# Machine-learning estimates for known or invented materials (not simulated directly)

Calculations on amorphous GeAsS (atomic ratio Ge:As:S = 9:12:79) with ML-HSE06 (remark: a learned potential made the glass) yield a predicted gap without tail states of 3.0 eV.
With ML-r²SCAN, we obtain for CuSr₂Ge in No. 38 a shear modulus of 20 GPa.